Rough figures, taken from calculations and perturbed at random.

The approximate DFT (r2SCAN) functional places the three-dimensional migration energy for Ni hopping between interstitial positions in AlAs (q=0) at 0.93 eV.
In the case of ScSi on AlN(000-1) (remark: this method failed its lab check), the n-type SBH from approximate r2SCAN with HSE06 band edges is 3.11 eV.
For a system consisting of interfacial Si occupying Al or Ga lattice sites in the Al$_{0.25}$Ga$_{0.75}$As/GaAs(001) heterostructure (0.78×10¹⁴ atoms/cm²), the approximate DFT (r2SCAN) ΔE$_{seg}$ (GaAs bulk → interface) is -0.01 eV.
We report the approximate HSE06 with spin–orbit coupling valence band discontinuity ΔE$_{v}$ (positive if higher in AlAs$_{0.6875}$Sb$_{0.3125}$) for AlAs0.6875Sb0.3125/GaP0.3125Sb0.6875 on AlAs0.5625Sb0.4375(001) as about -0.8 eV.
